Mg2Al12Co5Ge6 (space group No. 69) was studied in ML-DFT (r2SCAN), where its bare plasma frequency ω_pl equals 2.67 eV.

Within ML-r²SCAN+rVV10, Os(0001)/scheelite-type CaWO4(001) (remark: this method failed a lab check) is found to have an interface separation energy of 0.88 J/m^2.